{"formula": "Mg₃BN₃(101̄2) on a PbTe(100) substrate", "xc": "ML-r²SCAN+rVV10 with HSE06 band edges", "valence offset (film less substrate) [eV]": -0.96}
{"formula": "AuBiCaPb₂S₅", "sg": "Cm, monoclinic", "xc": "ML-DFT (r2SCAN)", "electronic permittivity by r2SCAN": 10.0}
{"formula": "Cu3AuGe", "sg": "C222", "xc": "ML-DFT (r2SCAN)", "formation energy [eV/atom]": 0.05}
{"formula": "ordered GaAs₀.₂₅P₀.₇₅", "sg": "P4̄3m, cubic", "case": "manganese substituting for gallium, in the growth that favours it most", "xc": "ML-r²SCAN with HSE06 band edges", "remark": "further charges may be stable", "formation energy with Fermi level in mid gap [eV]": 0.49}
{"formula": "titanium tin oxide (Ti₅Sn₂O₁₂)", "sg": "P2₁/m, monoclinic", "case": "(011) slab, from the bulk band edges", "xc": "ML-DFT (r2SCAN)", "ionization energy [eV]": 6.02}
{"formula": "amorphous 24.2Ga₂O₃·38.5ZnO·37.3SiO₂", "xc": "ML-r²SCAN+rVV10", "remark": "a learned potential made the glass", "density [g/cm³]": 4.21}
{"formula": "BaSnO₃–KₓAg₁₋ₓNbO₃ (x = 0.5) heterointerface on a (001) PbSnO₃ substrate", "xc": "an ML model of a dielectric-dependent hybrid+SOC", "remark": "this method failed a lab check", "electron barrier from the first layer into the second [eV]": 0.10}
{"formula": "B₂CsO₆Ta", "sg": "R3̄, rhombohedral", "xc": "ML-DFT (r2SCAN)", "electronic permittivity by r2SCAN": 3.16}